Estimated by a model fitted to DFT

compound & method & remark & separation work [J m-2] \\
\hline
potassium triselenide (110) (Cmc2_1) covered by AgCu2PS4(010) (Pmn2_1) & ML-predicted r2SCAN+rVV10 & - & 0.51 \\
indium(I) iodide (001) (Cmcm) covered by diyttrium carbide (0001) (R-3m) & ML-predicted r2SCAN+rVV10 & this method failed a lab check: work of separation & 1.6 \\
SRO(010) (Pnma) covered by Pd3Sn(110) (Pm-3m) & ML-predicted r2SCAN+rVV10 & - & 2.13 \\
scandium fluoride (110) (Pm-3m) covered by BaB2Se6(001) (Cmce) & ML-predicted r2SCAN+rVV10 & - & 0.5 \\